Machine-learning estimates, not calculations

α-quartz SiO2, first-neighbour pair formed by an extra Li atom between lattice sites and the O vacancy by surrogate HSE06 → energy gain upon v_O(0) + Li_i(+1) → v_O–Li_i(+1) -0.11 eV
quartz-type GeO2, 1NN complex of the Hf_Ge substitutional defect with the Li_i defect by ML-predicted HSE06 (remark: shallow levels aren't counted) → +1/-1 thermodynamic level (from VBM) 4.81 eV
rock-salt TiN, vacancy-mediated Bi_Ti (V_Ti partner) by surrogate r2SCAN → migration barrier 4.14 eV
monoclinic HfO2, Fe_i interstitial beside a Si_O substitution by ML-estimated HSE06 (remark: shallow levels aren't counted) → thermodynamic +2/+1 level above the valence band 2.76 eV
zinc-blende GaAs, N_As substitutional defect as a nearest neighbour of one Li atom in place of a host Ga atom by ML-HSE06 → neutral complex dissociation energy 0.67 eV
La2O3, diffusing Zr interstitials, q = +2, hexagonal by surrogate r2SCAN → migration barrier 1.68 eV
molybdenite (MoS2) (P63/mmc), Al on Mo's site next to Si on Mo's site by surrogate HSE06 → charge-conserving binding energy for Al_Mo(-1) + Si_Mo(0) → Al_Mo–Si_Mo(-1) 0.39 eV
sinoite (disilicon dinitride oxide), interstitial vanadium next to an indium-on-silicon substitution by ML-HSE06 (remark: shallow levels aren't counted) → transition level above valence band (-1/-2) 6.04 eV